ML-r2SCAN, quasi-harmonic to first order predicts that TiRh6Al [P4/mmm] has a mean linear thermal expansion coefficient at room temperature from r2SCAN of 9.1 10⁻⁶/K. ML-r2SCAN+rVV10 predicts that the Al (111)/W2C (111) interface (remark: this method failed a lab check) has an ideal work of separation of 3.13 J m⁻². ML-HSE06 hybrid DFT gives C11H9FP2O2 [P-1] an estimated electronic band gap of 4.48 eV. ML-r2SCAN+rVV10 gives a fcc Cu (111)/orthorhombic BeSiN2 (010) stack (remark: this method failed a lab check) an ideal work of separation of 1.88 J m⁻². ML-r2SCAN meta-GGA gives YPd2Cu3 [P6/mmm] an estimated electronic band gap of 0.00 eV. ML-r2SCAN with HSE06 band edges predicts that interstitial N in MgCN2 [I-42d] (remark: further charges may be stable) has an acceptor level (-/0) above E_v of 2.51 eV. ML-r2SCAN+rVV10 predicts that Ti-H-Ca glass (18 at.% H and 17 at.% Ca, balance Ti, mass density 2.014 g cm⁻³) (remark: a learned potential made the glass) has a modulus of elasticity in tension of 61 GPa. ML-r2SCAN meta-GGA gives Hf25.3Si15.5O14.2N45 glass (remark: a learned potential made the glass) an ε(0) of 18.6. ML-r2SCAN meta-GGA gives the (100) surface of Y3PtTe [P21/m] a vacuum work function of 3.38 eV. ML-r2SCAN meta-GGA gives the crystalline Mo3Be/HfO2 interface (remark: a learned potential made the glass) a work of separation W_sep without relaxation of 2.54 J m⁻². an ML model of the study of adsorption in HSE06 (starting from r2SCAN's structures) predicts that the Ti2Co2Sb4Se5 (20-1) surface [C2/m] has a HSE06-calculated chlorine adsorption energy ΔE_Cl of -0.52 eV. ML-r2SCAN+rVV10 gives SrZrTe3 [Pnma] a heat of formation of -1.41 eV/atom. ML-r2SCAN meta-GGA predicts that amorphous B52Si29Ba19 oxynitride with 44% N (remark: a learned potential made the glass) has an ε(0) of 7.6. ML-r2SCAN meta-GGA predicts that tellurium substituting for carbon in Cs2C2 [P-62m] (remark: further charges may be stable) has a donor level (0/+) above E_v of 1.40 eV. ML-r2SCAN+rVV10 predicts that RbTl2I3 [R-3m] has a m_h* of 1.09 mₑ. ML-r2SCAN meta-GGA predicts that the neutral copper vacancy in LaFeCu6Ga4Rh4O24 [P2/m] (under copper-rich conditions) has a defect formation enthalpy ΔH_f of 3.11 eV. ML-HSE06 hybrid DFT predicts that a selenium-on-silver antisite in TlIn3Si3Ag12Se16 [P-1] (remark: further charges may be stable) has an acceptor level (-/0) above E_v of 0.65 eV. ML-r2SCAN+rVV10 with HSE06 band edges gives the Bi (0001)/CdF2 (110) interface an n-type Schottky barrier height of 1.04 eV. ML-r2SCAN+rVV10, quasi-harmonic to first order gives Mg2RhBi4 [P-4m2] a mean linear thermal expansion coefficient at room temperature from r2SCAN of 14.0 10⁻⁶/K. ML-r2SCAN with HSE06 band edges predicts that Ta3Sn in contact with ZnO (000-1) (remark: this method failed a lab check) has an n-type Schottky barrier height of 0.25 eV. ML-HSE06 + spin-orbit coupling gives Al0.5Ga0.5As0.1875Sb0.8125/Cd0.6875Mg0.3125Te on GaSb(001) (remark: this method failed a lab check) a ΔE_v (first layer relative to the second layer) of 0.56 eV. ML-r2SCAN+rVV10 with HSE06 band edges predicts that monolayer PtSe2 on PtTe (remark: this method failed a lab check) has an n-type Schottky barrier height of 0.84 eV. ML-r2SCAN meta-GGA gives Zr3Au3In2 [P63/mcm] an estimated electronic band gap of 0.00 eV. ML-r2SCAN meta-GGA gives the (011) surface of Na2Mn2GaTe5 [C2] a surface energy per unit area of 0.24 J m⁻².